Machine-learning estimates, not calculations

- β-Ga2O3, nearest-neighbor pair of a Ni interstitial and a Zr atom occupying a Ga site: estimated HSE06 complex binding energy, Zr_Ga(+1) + Ni_i(0) → Zr_Ga–Ni_i(+1) 0.07 eV
- β-Si3N4, Zr substituting for Si immediately neighbouring Na occupying one Si site: ML-estimated HSE06 energy released by the reaction Na_Si(-2) + Zr_Si(0) → Na_Si–Zr_Si(-2) 0.42 eV
- HfSiO4 (I41/amd), H interstitial beside Ta at a Si site: surrogate HSE06 neutral-state association energy 3.79 eV
- cuprite Cu2O, Ga_Cu-Sr_Cu complex: ML-estimated HSE06 neutral-state association energy 0.27 eV